Source of all values: a machine-learned model estimating the named method's output, not calculations or measurements. Some random noise has been added.

According to ML-predicted r2SCAN, the interfacial work of separation (both surfaces relaxed, impurity retained by the one that binds it more strongly) for Ir(001) deposited over Ti at a coverage of 3/4 ML on RuO2(110) (rutile structure) (remark: not checked against measurements) equals 4.21 J/m2.
Within ML-predicted r2SCAN+rVV10, the relaxed film-substrate work of separation for TaN-ended Ta2N(11-21) (ε-Fe2N structure) coated with Sc(0001), with F at 4.9 atoms per nm² at the boundary (remark: this method has passed no lab check, and failed one on pairs that react) comes to about 2.7 J/m².
We consider MnP-type NiSi(011) coated with Au(001), with Al at 8.1 atoms per nm² at the boundary (remark: not checked against measurements), for which the ML-predicted r2SCAN work of separation (relaxed, with the impurity staying on whichever surface gives the lower energy) is 1.84 J/m2.
For the interface between Ta(110) and NaCl(001) (rock salt structure) containing 9.0 Al atoms per square nanometre (remark: this method failed a lab check: a work of adhesion's change between two substrates), the work of separation (relaxed separated slabs minus the joined interface, per unit area, with the impurity on its preferred side) at the ML-predicted r2SCAN+rVV10 level of theory is about 0.3 J/m².
We report the ML-predicted r2SCAN interfacial work of separation (both surfaces relaxed, impurity retained by the one that binds it more strongly) for N-ended TaN(0001) (tungsten carbide structure) covered first with 4.7 atoms/nm² of O and then with CuZn(110) (remark: not checked against measurements) as 1.12 J/m2.
What does ML-predicted r2SCAN+rVV10 give for the relaxed work of adhesion of the Rh(111)/ThO2(111) (fluorite structure) interface after the addition of 0.56 ML of H (remark: this method failed a lab check: a work of adhesion's change between two substrates)? about 0.7 J/m2.
Within the ML-predicted r2SCAN approximation, the relaxed interfacial work of separation for B-ended ReB2(0001) (rhenium diboride structure) coated with Au(111), with S impurities at 1.2e15 cm⁻² at the boundary (remark: not checked against measurements) takes the value 0.2 J/m2.
The ML-predicted r2SCAN+rVV10 result for the interfacial work of separation (both surfaces relaxed, impurity retained by the one that binds it more strongly) of Bi(0001) deposited over Cl at a dose of 1.0e15 cm^-2 on LaB6(111) (calcium hexaboride structure) (remark: this method has passed no lab check, and failed one on pairs that react) is about 0.31 J/m2.
The short answer is that the ML-predicted r2SCAN+rVV10 work of separation for the interface between Ni(111) and spinel-type ZnAl2O4(001) containing O at 10.8 atoms per nm² (remark: this method failed a lab check: a work of adhesion's change between two substrates) is 0.9 J/m².
The ML-predicted r2SCAN+rVV10 result for the separation energy per unit area (after relaxation, impurity kept on the side that minimizes the energy) of Y(0001) on rock salt-type MgO(001) with 0.44 ML of S where the two meet (remark: this method failed a lab check: a work of adhesion's change between two substrates) is 0.4 J/m2.
At the ML-predicted r2SCAN+rVV10 level, the relaxed work of adhesion for the Cr(110)-on-rock salt-type TaN(001) interface carrying C at a coverage of 0.60 ML (remark: this method has passed no lab check, and failed one on pairs that react) is 3.3 J/m2.
